Estimates, from a fitted model

ML-estimated Debye temperature [K]
La2Co2Sn: 210
Al0.2Ga0.8Ti3 [P63/mmc]: 440
CuNiAsF: 260
La3Ni1.8333Fe0.0567Sn7: 240
Bi2PdPt0.94Au0.06: 160
Al2GaTi: 580
K3In14Co20: 260
YbIr3B2: 320
Ta0.96Se0.04: 260
NaCu(CO3)(OH): 400
BaMoS4 [I4_1/a, tetragonal]: 200
TiCoAs: 480
ZrAs1.58Se0.3861S0.0039: 360
MgFe2Sb2: 270
Co3P [I-4]: 420
MnGeCu2: 260
CuIr2Te3.9S0.1: 160
SrGaF5: 340
Mn3IrAl: 410
TbCo6Si6: 590
K3Sn2I5Cl2: 130
YSbRh: 270
MgPPd2: 240
SrZnAsF [P4/nmm, tetragonal]: 320
Na0.8Ca0.2Cu3Ru4O12: 530
Mo0.82Re0.18: 420
BaMo2: 180
SrNiBi2: 180
Ti2BSe: 530
SPtCu4 [F-43m]: 250
MgPt5Ge: 270
PrPt2In7: 200